| Crystal | Symmetry | Theory | Isotropic average of the lattice thermal conductivity tensor at room temperature without isotopic disorder (phonon Boltzmann equation, r2SCAN meta-GGA) [W/m·K] |
|---|---|---|---|
| Cs4Pb2Br3Cl9 | Amm2 | ML-r²SCAN | 0.313 |
| Al2SiTe | I-42d | ML-r²SCAN | 17.3 |
| Ba2CeSe4 | Pbam | ML-r²SCAN+rVV10 | 2.29 |
| yttrium oxyiodide | P4/nmm | ML-r²SCAN | 5.5 |